Machine-learning estimates, not calculations

According to ML-predicted r²SCAN+rVV10, a Si3Ge(112) (P-4m2) [diamond structure (110)]/CaSnO3(001) (Pnma) stack has a work of separation (WoS) of 2.7 J/m^2.
At the ML-predicted r²SCAN+rVV10 level, a CoSn(20-21) (P6/mmm)/FePd(001) (P4/mmm) stack shows a work of separation (WoS) of 3.6 J/m^2.
At the ML-predicted r²SCAN+rVV10 level, Pm-3m NdZn(110) on Fd-3m LuRh2(110) shows a work of separation (WoS) of 3.4 J/m^2.
According to ML-predicted r²SCAN+rVV10, a MoP2(010) (Cmc21)/ZrS(001) (P4/nmm) stack has a work of separation (WoS) of 1 J/m^2.
According to ML-predicted r²SCAN+rVV10, a HfSi2(010) (Cmcm)/Cr2O3(01-12) (R-3c) stack (remark: this method failed a lab check: work of separation) has a work of separation (WoS) of 3 J/m^2.
At the ML-predicted r²SCAN+rVV10 level, a PbI2(0001) (P63mc)/SrTiO3(110) (Pm-3m) stack shows a work of separation (WoS) of 0.3 J/m^2.
At the ML-predicted r²SCAN+rVV10 level, a ThNi2(0001) (P6/mmm)/HfB12(110) (Fm-3m) stack shows a work of separation (WoS) of 5.1 J/m^2.
At the ML-predicted r²SCAN+rVV10 level, a PtTe2(0001) (P-3m1)/Zr5Ge3(0001) (P63/mcm) stack shows a work of separation (WoS) of 2 J/m^2.